Estimates for ideal, clean interfaces

{"formula": "Pnma Ru2Si(001) on P63/mmc PtSn(10-10)", "xc": "ML-r2SCAN+rVV10", "interface separation energy [J/m²]": 2.86}
{"formula": "NaTl-type LiGa(110)/cubic calcium selenide (100) interface", "xc": "ML-r2SCAN+rVV10", "remark": "this method failed a lab check: work of separation", "interface separation energy [J/m²]": 0.55}
{"formula": "cubic niobium carbide (100)/tetragonal barium triselenide (001) interface", "xc": "ML-r2SCAN+rVV10", "remark": "this method failed a lab check: work of separation", "interface separation energy [J/m²]": 1.02}
{"formula": "rhombohedral La4Ti3O12(10-14)/tetragonal AlGaAs2(001) [zincblende (100)] interface", "xc": "ML-r2SCAN+rVV10", "interface separation energy [J/m²]": 1.21}
{"formula": "Fd-3m YRh2(111) on R-3m Ge4As2Te7(0001)", "xc": "ML-r2SCAN+rVV10", "remark": "this method failed a lab check: work of separation", "interface separation energy [J/m²]": 2.06}
{"formula": "tetragonal titanium aluminide (110)/bcc niobium(111) interface", "xc": "ML-r2SCAN+rVV10", "interface separation energy [J/m²]": 3.39}
{"formula": "orthorhombic copper germanium telluride (121)/tetragonal Mo5Ge3(110) interface", "xc": "ML-r2SCAN+rVV10", "interface separation energy [J/m²]": 2.62}
{"formula": "NaTl-type LiGa(100)/cubic Pd3Sn(100) interface", "xc": "ML-r2SCAN+rVV10", "interface separation energy [J/m²]": 3.23}
{"formula": "Pm-3m TbHg(100) on P63mc CdSe(11-20)", "xc": "ML-r2SCAN+rVV10", "remark": "this method failed a lab check: work of separation", "interface separation energy [J/m²]": 2.11}
{"formula": "Fm-3m Pt(100) on I4/mmm Tb2O2Te(103)", "xc": "ML-r2SCAN+rVV10", "remark": "this method failed a lab check: work of separation", "interface separation energy [J/m²]": 2.19}
{"formula": "F-43m Li2AgSb(100) on Fm-3m NaBr(100)", "xc": "ML-r2SCAN+rVV10", "interface separation energy [J/m²]": 0.37}
{"formula": "monoclinic hafnium tritelluride (001)/η′-Cu6Sn5(001) interface", "xc": "ML-r2SCAN+rVV10", "interface separation energy [J/m²]": 0.83}
{"formula": "P4/mmm CuAu(110) on Pm-3m ErMg(111)", "xc": "ML-r2SCAN+rVV10", "interface separation energy [J/m²]": 3.01}
{"formula": "fcc rhodium(111)/cubic LaPt2(111) interface", "xc": "ML-r2SCAN+rVV10", "interface separation energy [J/m²]": 4.07}
{"formula": "perovskite calcium stannate (001)/hexagonal barium nickelate (11-20) interface", "xc": "ML-r2SCAN+rVV10", "interface separation energy [J/m²]": 1.04}
{"formula": "L10 platinum manganese (110)/orthorhombic Li2PdO2(001) interface", "xc": "ML-r2SCAN+rVV10", "remark": "this method failed a lab check: work of separation", "interface separation energy [J/m²]": 1.48}
{"formula": "Ba(110) on Na2O(110) (antifluorite structure)", "xc": "ML-r2SCAN+rVV10", "remark": "this method failed a lab check: a work of adhesion's change between two substrates", "work of interfacial separation per unit area [J/m²]": 0.83}
{"formula": "CrB-type tantalum monoboride (111)/cubic SiC2N4(111) interface", "xc": "ML-r2SCAN+rVV10", "remark": "this method failed a lab check: work of separation", "interface separation energy [J/m²]": 1.72}
{"formula": "cubic yttrium antimonide (100)/cubic niobium carbide (100) interface", "xc": "ML-r2SCAN+rVV10", "interface separation energy [J/m²]": 1.02}
{"formula": "cubic Mg3NF3(100)/tetragonal lanthanum oxychloride (001) interface", "xc": "ML-r2SCAN+rVV10", "interface separation energy [J/m²]": 0.53}
{"formula": "P6/mmm ThNi2(10-11) on P-421c Pd4Se(110)", "xc": "ML-r2SCAN+rVV10", "interface separation energy [J/m²]": 3.85}
{"formula": "monoclinic magnesium metavanadate (001)/orthorhombic Na2PtO2(011) interface", "xc": "ML-r2SCAN+rVV10", "interface separation energy [J/m²]": 0.83}
{"formula": "rhombohedral RbLuS2(0001)/monoclinic zinc tungstate (110) interface", "xc": "ML-r2SCAN+rVV10", "interface separation energy [J/m²]": 0.62}
{"formula": "trigonal SrGeTeO6(0001)/hexagonal sodium arsenide (0001) interface", "xc": "ML-r2SCAN+rVV10", "interface separation energy [J/m²]": 1.44}